{"compound": "AlGe₂B₂Pd₃Au₂", "space_group": "#139", "method": "ML-r2SCAN meta-GGA", "elastic modulus c33 [GPa]": 197}
{"compound": "C₄H₁₀Br₂N₁₀Zn", "space_group": "#15", "method": "ML-r2SCAN+rVV10 shifted to the HSE06 gap", "Abbe number": 37.4}
{"compound": "HoEr3CuNi3", "space_group": "Immm", "method": "ML-r2SCAN meta-GGA", "absorptive part of the interband relative permittivity at 2 eV": 19.1}
{"compound": "BaCaHf3SnO10", "space_group": "P21/c", "method": "ML-HSE06 hybrid DFT", "estimated SOC-corrected minimum direct gap [eV]": 5.72}
{"compound": "BScO2S", "space_group": "P21/m", "method": "ML-r2SCAN meta-GGA", "Poisson's ratio ν": 0.323}
{"compound": "NiCuFeF7", "space_group": "Cc", "system": "at 300 K", "method": "ML-r2SCAN+U", "percentage of lattice thermal conductivity from wave-like tunnelling": 21.5}
{"compound": "Hf₁₂Ge₁₂Pd₄Ru₇Pt₃", "space_group": "#12", "method": "ML-r2SCAN meta-GGA", "mean atomic volume [Å³/atom]": 16.7}
{"compound": "Ta₈ZnRu₃W₄", "space_group": "#11", "method": "ML-r2SCAN meta-GGA", "min. plasma freq. [eV]": 2.95}
{"compound": "VCo₂RhS₈", "space_group": "#146", "method": "ML-r2SCAN+rVV10", "root mean square (RMS) electron velocity on the Fermi surface [×10⁵ m/s]": 1.99}
{"compound": "Ga₂IrAgZn₄", "space_group": "#38", "method": "ML-r2SCAN meta-GGA", "SOC-corrected formation energy [eV/atom]": -0.16}
{"compound": "KTiCuBr3Cl3", "space_group": "P-1", "method": "ML-r2SCAN+U+rVV10 and HSE06", "highest longitudinal-optic (LO) polar mode frequency [cm⁻¹]": 375}
{"compound": "Mn₂Co₃Al", "space_group": "#164", "method": "ML-r2SCAN meta-GGA", "DOS(EF) [per eV per atom]": 0.529}
{"compound": "Ti₂IrNi", "space_group": "#63", "method": "ML-r2SCAN meta-GGA", "estimated Eg (with SOC) [eV]": 0.00}
{"compound": "In₃V₂Br₉", "space_group": "#194", "method": "ML-r2SCAN+U+rVV10 shifted to the HSE06 gap", "long-wavelength refractive index": 2.11}
{"compound": "AuMg2Cu2Sn2", "space_group": "R-3m", "method": "ML-r2SCAN meta-GGA", "fraction of daylight transmitted by a 10-nm-thick film [%]": 25.9}
{"compound": "CaBiAgSe₃", "space_group": "#11", "system": "at 300 K", "method": "ML-r2SCAN+rVV10", "thermal-conductivity-weighted median phonon group velocity [km/s]": 1.58}
{"compound": "Zn₁₁CdTe₁₂", "space_group": "#132", "method": "ML-HSE06 hybrid DFT", "linear birefringence": 0.003}
{"compound": "Ag₂CaS₄", "space_group": "#227", "method": "ML-r2SCAN meta-GGA", "absorptive part of the interband relative permittivity at 2 eV": 3.18}
{"compound": "Al(111)/MoC(101̄1) stack", "method": "ML-r2SCAN+rVV10", "metal–substrate distance [Å]": 2.08}
{"compound": "LaPd2VO6", "space_group": "Pnma", "method": "ML-r2SCAN meta-GGA", "splitting of the top two valence bands [eV]": 0.002}
{"compound": "Ru₂Au₃Ga₆", "space_group": "#189", "method": "ML-r2SCAN meta-GGA", "reflectance at the dip [%]": 47.2}
{"compound": "Ba4SrF10", "space_group": "I4/mmm", "method": "ML-r2SCAN shifted to the HSE06 gap with spin–orbit coupling", "index of refraction at 589 nm": 1.51}
{"compound": "NiPbCr₂O₆", "space_group": "#146", "method": "ML-r2SCAN+U and HSE06", "linear birefringence": 0.040}
{"compound": "TaO₂F (tantalum dioxide fluoride)", "space_group": "#9", "method": "ML-r2SCAN meta-GGA", "ionic permittivity": 42.8}
{"compound": "Ta₁₂Rh₃Mg", "space_group": "#127", "method": "ML-r2SCAN meta-GGA", "absorptive part of the interband relative permittivity at 1.25 eV": 46.6}
{"compound": "Ca₅Ga₂Si₂P₈", "space_group": "#60", "method": "ML-r2SCAN shifted to the HSE06 gap", "estimated excess of the optical onset over the energy gap [eV]": 0.581}
{"compound": "Ba₉ScCoCuSi₂Ag₁₅", "space_group": "#119", "method": "ML-r2SCAN meta-GGA", "SOC-corrected formation energy [eV/atom]": -0.19}
{"compound": "Sr₈NbAlGa₃P₃N₁₆", "space_group": "#7", "system": "at 300 K", "method": "ML-r2SCAN meta-GGA", "Cv-weighted anharmonic phonon linewidth as % of frequency": 2.10}
{"compound": "Hg₄P₂IBr", "space_group": "#121", "method": "ML-r2SCAN+rVV10", "mean atomic volume [Å³/atom]": 30.1}
{"compound": "Mn3Au4Cu", "space_group": "Fmmm", "method": "ML-r2SCAN meta-GGA", "maximum plasma frequency [eV]": 5.64}
{"compound": "PdS (palladium(II) sulfide)", "space_group": "#84", "system": "Sᵢ defect, in the growth that favours it most", "method": "ML-r2SCAN with HSE06 band edges", "remark": "further charges may be stable", "formation energy E_f of the defect with charge +2 for a Fermi level at the top of the valence band [eV]": 0.58}
{"compound": "NaMg₂Cd₃", "space_group": "#191", "system": "V_Na× defect", "method": "ML-r2SCAN meta-GGA", "M_tot(with vacancy) − M_tot(pristine) [μ_B]": -0.002}